Estimates for ideal, clean interfaces

compound & theory & remark & W$_{sep}$ [J m⁻²] \\
\hline
Pm-3m SrHg(110) on Pm-3m Ti3AlN(110) & ML-estimated r2SCAN+rVV10 & - & 2.24 \\
P-6m2 TaN(11-20) on Pmmn Ag3Sn(100) & ML-estimated r2SCAN+rVV10 & - & 2.25 \\
film of K$_3$As(0001) (P6$_3$/mmc) on TeO$_2$(101) (P4$_1$2$_1$2) & ML-estimated r2SCAN+rVV10 & - & 0.78 \\
film of HfW$_2$(111) (Fd$\bar{3}$m) on CaZn$_2$P$_2$(0001) (P$\bar{3}$m1) & ML-estimated r2SCAN+rVV10 & this method failed a lab check: work of separation & 3.02 \\